Crystal, Space group, Functional, Surface energy [J/m²]
Sr2PdBON(001), "P4/nmm, tetragonal", ML-r2SCAN+rVV10, 0.74
Li6Zn3(BO3)4(112), "P-1, triclinic", ML-r2SCAN, 0.74
Sr2NiSn2(010), "C2/m, monoclinic", ML-r2SCAN, 0.81
ZrAg6BrCl11(10-11), "P3m1, trigonal", ML-r2SCAN+rVV10, 0.24